| Crystal | Symmetry | Case | Method | Remark | Result |
|---|---|---|---|---|---|
| tetragonal ZrHf2Ge2(2 1 1) slab | P4/mbm, no. 127 | - | an ML model of the study of adsorption in HSE06+D4 (starting from r2SCAN's structures) | - | OH adsorption energy (HSE06+D4) -2.72 eV |
| rhombohedral La6SeO12 | R-3, no. 148 | La monovacancy (VLa) | ML-r2SCAN with HSE06 band edges | further charges may be stable | E(+1/0) - E_VBM 1.33 eV |
| Fm-3m BaO(100) on P63/mmc BN(0001) | - | - | ML-r2SCAN+rVV10 with HSE06 band edges | - | valence band lineup (BaO measured from BN) 2.73 eV |
| cubic K3Sb (potassium antimonide) | Fm-3m, no. 225 | Sr incorporated on the K sublattice (SrK) | ML-DD-RSH-CAM | further charges may be stable | E(+1/0) - E_VBM 1.94 eV |
| monolayer SnSe on RuO2(110) | - | - | ML-r2SCAN+rVV10 | - | unrelaxed interfacial cleavage energy 1.81 J/m2 |
| Fm-3m Ir(110)/P4/nmm BiOBr(001) stack | - | - | ML-r2SCAN+rVV10 with HSE06 band edges | this method failed a lab check | ΦBn -0.42 eV |
| tetragonal ZnMgSe2 | I-42d, no. 122 | - | ML-r2SCAN+rVV10 | - | K0 58 GPa |
| Ge | Fd-3m | Ge migration by the interstitial mechanism, path: the easiest | ML-r2SCAN on a learned potential's paths | - | Em 0.27 eV |
| monoclinic InSeTe | P21/c, no. 14 | - | ML-r2SCAN and r2SCAN+rVV10 | - | static k value 20.8 |
| tetragonal BiLa3AsC2 | P4/mmm, no. 123 | - | ML-r2SCAN+rVV10 | - | G 31.0 GPa |
| non-crystalline La0.29As0.13Se0.58 | - | - | ML-r2SCAN+rVV10 | a learned potential made the glass | density 5.57 g cm⁻³ |
| Al3Sc(111) in contact with baddeleyite-type HfO2(001) | - | - | ML-r2SCAN+rVV10 with HSE06 band edges | - | ΦBn 1.34 eV |
| Cmcm CaTi2O4(001)/R-3m Tl2O(0001) stack | - | - | ML-r2SCAN+rVV10 with HSE06 band edges | this method failed a lab check | ΦBn -0.42 eV |
| tetragonal Co4In8Al2LaCa2 | P4/mmm, no. 123 | - | ML-r²SCAN | - | plasma frequency 2.61 eV |
| tetragonal HfC2O6(0 0 1) slab | P42/mnm, no. 136 | - | ML-r²SCAN | - | ionisation energy 7.57 eV |
| tetragonal CoCaPN(1 0 3) slab | P4/nmm, no. 129 | - | ML-r²SCAN | - | E_surf 1.29 J/m2 |